SrCuBi2 (P4/nmm), (001) surface
functional: ML-r2SCAN+rVV10
work function Φ: 4.4 eV